Estimates, from a fitted model

Columns: ML-estimated hardness [GPa]; ML-estimated total thermal conductivity [W/(m K)]; ML-estimated bulk modulus B [GPa]
AgO3SmSr (Pnma, no. 62): 5.00 1.68 96
Br4H6O3Sn: 0.78 0.97 13.6
Ga0.138In0.782Ta3: 6.3 10.3 186
Y0.98Co0.02CrO3: 13.6 4.41 203
La0.9Ce0.1: 0.474 8.4 26.5
CNb2Pd: 7.3 18.0 209
Ca0.88La0.12Fe0.702Pd0.298As2 (I4/mmm): 4.68 1.24 73
MoSn3: 3.26 4.45 94
HfTiVWZr: 4.75 13.8 129
V0.83Ga1.17: 5.1 5.3 133
Ge4Ti5 (P4_12_12, no. 92): 10.4 3.43 140
AsH2NaO4: 1.61 1.90 31.5
silver arsenide: 1.52 20.9 86
Fe2Ni3S2: 3.20 3.85 120
C2Mn2Pr: 8.0 11.6 123
Sr1.8Ba0.2CuO3: 6.5 2.35 111
Al0.85Sn0.15Ir: 10.2 56 237
SrSmCu0.9Ag0.1S3: 2.76 1.17 60
C3Cr2La2: 8.9 4.61 125
Co0.9B0.1: 5.4 33.6 203